Estimated by a model fitted to DFT

[ML-estimated HSE] GaN, gallium-site iron neighboring manganese in an interstitial position (remark: shallow levels aren't counted): (0/−1) acceptor level above the valence band = 2.96 eV
[ML-predicted HSE] m-HfO2, hafnium-site carbon neighboring cobalt in an interstitial position (remark: shallow levels aren't counted): (+2/+1) double donor level below the conduction band = 3.1 eV
[ML-predicted HSE] alpha-quartz SiO2 in P3221, As on O's site next to Mg on Si's site: pairing energy (positive means attraction) for As_O^{-1} + Mg_Si^{-2} ⇌ (As_O–Mg_Si)^{-3} = -1.35 eV
[surrogate HSE] 4H-SiC in P63mc, S on C's site next to interstitial vanadium (V, which isn't a vacancy): pairing energy (positive means attraction) for S_C^{+2} + vanadium_i^{0} ⇌ (S_C–vanadium_i)^{+2} = 0.33 eV